Surrogate-model predictions

Q: What does estimated r2SCAN+rVV10 give for P4/mmm TiAl(101) on I41/amd SrCu2O2(100) (remark: this method failed a lab check: work of separation)?
A: The work of separation is 2.05 J/m².

Task: estimate the estimated r2SCAN+rVV10 result for a Nb3Se4(10-10)/gallium fluoride (10-14) junction (remark: this method failed a lab check: work of separation).
Answer: work of separation 1.21 J/m²

Task: estimate the estimated r2SCAN+rVV10 result for platinum(001) on a fluorite-type strontium fluoride (110) substrate (remark: this method failed a lab check: a work of adhesion's change between two substrates).
Answer: work of separation 0.61 J/m²

Q: What does estimated r2SCAN+rVV10 give for a tungsten carbide (10-10)/YCuO2(11-20) junction (remark: this method failed a lab check: work of separation)?
A: The work of separation is 1.47 J/m².